LaCuS2 in P212121, #19 was studied in ML-r2SCAN, where its static permittivity equals 18. Within ML-r2SCAN, TiAg3Cl3F16 in Cm, #8 is found to have a static permittivity of 7. CaMg2Sb6F36 in P21/c, #14 was studied in ML-r²SCAN and r²SCAN+rVV10, where its static permittivity equals 4.5. Rb3TeHSeO8 in P212121 was studied in ML-r2SCAN, where its static permittivity equals 7. Within ML-r2SCAN, NaSiC2 in F-43m, #216 is found to have a static permittivity of 11. Within ML-r²SCAN+U and HSE06, Mn3Cr2Ge2WO16 in C2/c, #15 is found to have a static permittivity of 17. Ba2SrPoO6 in R-3, #148 was studied in ML-r²SCAN and r²SCAN+rVV10, where its static permittivity equals 18. Within ML-r2SCAN, PdSe in P42/mbc, #135 is found to have a static permittivity of 23. Within ML-r2SCAN, ordered K0.5Li0.5NdMo2O8 in C2/c, #15 is found to have a static permittivity of 12. NiInGaF6 in P312, #149 was studied in ML-r²SCAN+U and HSE06, where its static permittivity equals 12. Within ML-r2SCAN, LiCaSbO4 in P31c, #159 is found to have a static permittivity of 9. CsMg12Tl3Te9Se5 in P1 was studied in ML-r2SCAN, where its static permittivity equals 13. LiPdCrF6 in P-31c, #163 was studied in ML-r²SCAN and HSE06, where its static permittivity equals 5.9. Within ML-r²SCAN and r²SCAN+rVV10, Li2CeAs2 in P-3m1 is found to have a static permittivity of 21. Sm2RuSbO6 in P21/c, #14 was studied in ML-r²SCAN+U and HSE06, where its static permittivity equals 18. Sr2MnNbO6 in C2/m, #12 was studied in ML-HSE06, where its static permittivity equals 32. Within ML-r²SCAN+rVV10, K2TiAs2 in Ibam, #72 is found to have a static permittivity of 14. Within ML-r²SCAN+D4, Sb3As5O12 in P1, #1 is found to have a static permittivity of 9. Within ML-r²SCAN and r²SCAN+rVV10, BaGe2Se5 in Fd-3m, #227 is found to have a static permittivity of 11. Within ML-r²SCAN+U, with HSE06's ε∞, Na5Mg2GaF12 in P-1, #2 is found to have a static permittivity of 8. GaNbO4 in I-4, #82 was studied in ML-r²SCAN, with HSE06's ε∞, where its static permittivity equals 4.5. Within ML-r²SCAN+U, YSbMo2O9 in C2/c is found to have a static permittivity of 10. Within ML-r²SCAN+U, with HSE06's ε∞, NbP3O9 in R3m, #160 is found to have a static permittivity of 6.1. Within ML-r2SCAN, LuZrO3F in P-1, #2 is found to have a static permittivity of 16. Within ML-HSE06, GdLuInAlO6 in I41/a, #88 is found to have a static permittivity of 19. Within ML-r2SCAN, Cs3Ge4BiAs4 in Imm2, #44 is found to have a static permittivity of 11. Ba2FeGa3O8 in P21, #4 was studied in ML-r²SCAN+U, with HSE06's ε∞, where its static permittivity equals 11. La2NiHfO6 in P21/c, #14 was studied in ML-r²SCAN+U and HSE06, where its static permittivity equals 24. RbIrF6 in R-3 was studied in ML-r²SCAN and HSE06, where its static permittivity equals 5.1. Within ML-r2SCAN, Ba7HfTi6O21 in R3 is found to have a static permittivity of 45. LaNbO4 in P21/c, #14 was studied in ML-r²SCAN, with HSE06's ε∞, where its static permittivity equals 47. Within ML-r2SCAN, HfK2O2 in C2/c, #15 is found to have a static permittivity of 9.